Estimates, from a fitted model

Re: ML-estimated modulus of compression of Ti3Sn3Au
It's 129 gigapascals.

In addition, the ML-estimated bulk modulus of TiFe2Ge6Cl10O12 is 30.8 GPa.